Estimates for ideal, clean interfaces

formula, functional, remark, interface separation energy [J m-2]
antiperovskite Ti3InN(110)/cubic PbSe(100) interface, ML-estimated r²SCAN+rVV10, this method failed a lab check: work of separation, 2.58
α-Al(100)/orthorhombic Y3Ge5(011) interface, ML-estimated r²SCAN+rVV10, -, 1.75
cubic Rb2PtCl6(111)/orthorhombic SrGa2Te4(010) interface, ML-estimated r²SCAN+rVV10, -, 0.43
P4/mmm BaNb4O6(001) on P4/nmm BiOF(001), ML-estimated r²SCAN+rVV10, this method failed a lab check: work of separation, 0.92